Output of a DFT surrogate:

formula & theory & remark & φ$_{Bp}$ [eV] \\
\hline
Gd5Si3 on ZnO(0001) & ML-r2SCAN with HSE06 band edges & this method failed a lab check; 4f levels left out & 3.14 \\
TaAl3 on AlN(10-10) & ML-r2SCAN with HSE06 band edges & this method failed a lab check & 3.29 \\